Estimated by a model fitted to DFT

ML-predicted hybrid DFT (HSE06) gives a copper interstitial defect paired with a copper interstitial defect in hexagonal gallium mononitride an Eb for (Cu_{i}–Cu_{i})^{3+} formed from Cu_{i}^{+} + Cu_{i}^{2+} (positive if bound) of -0.6 eV. surrogate hybrid DFT (HSE06) gives As on Zn's site next to a vacancy of Zn in wurtzite ZnO in P63mc an Eb for (As_{Zn}–Va_{Zn})^{2+} formed from As_{Zn}^{3+} + Va_{Zn}^{-} (positive if bound) of 2.17 eV.